Calculated results with some random noise added

At the approximate HSE06 level, a missing Ge atom in rutile GeO2 (remark: the host may rearrange around v_Ge(-1); v_Ge can rearrange into a lower defect) shows a transition level above valence band (-1/-2) of 1.82 eV.